Machine-learning estimates, not calculations

compound; symmetry; system; theory; remark; result
sinoite (Si2N2O); -; single Ba atom replacing Si in the first coordination shell of interstitial Ni; surrogate HSE06; -; binding energy for Ba_Si(-2) + Ni_i(0) → Ba_Si–Ni_i(-2) 0.69 eV
bixbyite Y2O3; -; one Te atom in place of a host O atom next to the In-on-Y substitution; surrogate HSE06; shallow levels aren't counted; (+2/0) level measured from the valence band maximum 1.67 eV
2H-MoS2; -; complex of Hf replacing a Mo atom and a Ta_Mo substitution; surrogate HSE06; -; binding energy of the -3 complex -0.95 eV
cubic diamond (C); -; C vacancy beside In in place of one C atom; estimated HSE06; -; complex binding energy for total charge +1 9.5 eV
ZnO; P63mc; Al migration by the interstitial mechanism, wurtzite, charge +1; ML-estimated r2SCAN; -; migration barrier 1.1 eV
zinc-blende ZnTe; -; H on interstitial sites, q = +1; ML-estimated r2SCAN; -; migration barrier 0.48 eV
β-Ga2O3; -; complex of a C atom occupying an O site and an Y atom occupying a Ga site; surrogate HSE06; -; fixed-charge binding energy (q = +1) 0.14 eV
MgO; Fm-3m; Nb_Mg substitutional defect with Y at a site normally held by Mg as its nearest neighbour; ML-estimated HSE06; -; neutral-state association energy 0.68 eV
litharge-type SnO; -; Cu at an interstitial site and Mg at a site normally held by Sn on neighbouring sites; ML-predicted HSE06; -; defect-pair binding energy for Mg_Sn(-2) + Cu_i(+1) → Mg_Sn–Cu_i(-1) 0.82 eV
θ-Al2O3; -; C_O-Si_Al pair; ML-predicted HSE06; -; binding energy (attraction positive) for C_O(+4) + Si_Al(+1) → C_O–Si_Al(+5) -1.66 eV
hexagonal La2O3; P-3m1; Na on La's site next to Zn on La's site; ML-estimated HSE06; -; energy released by the reaction Na_La(0) + Zn_La(-1) → Na_La–Zn_La(-1) 0.69 eV
β-Si3N4; -; Ta_Si-Ti_Si pair; ML-estimated HSE06; shallow levels aren't counted; 0/-1 thermodynamic level (from VBM) 4.11 eV
rhombohedral LaAlO3; -; nearest-neighbor pair of a Lu_La substitution and C on the O site; surrogate HSE06; -; complex binding energy with E_F at the conduction band's bottom 0.13 eV
wurtzite AlN; P63mc; Sc occupying one Al site adjacent to Lu substituting for Al; ML-predicted HSE06; shallow levels aren't counted; ε(+1/0) above the valence band maximum 0.09 eV
Rh; Fm-3m; vanadium migration by the vacancy mechanism, fcc, on Rh's site, paired with a vacancy of Rh; ML-estimated r2SCAN meta-GGA; -; migration barrier 1.69 eV
monoclinic HfO2; P21/c; La_Hf-N_i complex; ML-HSE06; -; fixed-charge binding energy for La_Hf(-1) + N_i(0) → La_Hf–N_i(-1) 0.46 eV
bulk 2H-WSe2; -; complex of Mg at a W site and a V_W vacancy; surrogate HSE06; -; binding energy associated with Mg_W(-2) + v_W(-1) → Mg_W–v_W(-3) 0.71 eV
InGaZnO4; P2/m; interstitial Re diffusion, ordered crystalline, charge +3; estimated HSE06; -; migration barrier 1.43 eV
ZnS; F-43m; interstitial hafnium diffusion, zinc-blende, charge +1; ML-predicted HSE06; -; migration energy 1.53 eV
diamond cubic Si; -; chlorine interstitial paired with a Ni_i interstitial; ML-predicted HSE06; shallow levels aren't counted; transition level above valence band (+1/0) 1.02 eV
rutile TiO2; -; interstitial Fe atoms in charge state +3; surrogate r2SCAN; -; migration barrier 1.31 eV
Y3Al5O12; Ia-3d; interstitial Cr diffusion, garnet, charge +3; ML-predicted HSE06; -; long-range migration barrier 1.2 eV
alpha-quartz SiO2; P3221; Ba on Si's site next to interstitial F; surrogate HSE06; -; binding energy, neutral complex from neutral partners 2.43 eV
cubic BN; -; W on B's site next to W on B's site; ML-estimated HSE06; shallow levels aren't counted; thermodynamic +5/+4 level above the valence band 0.44 eV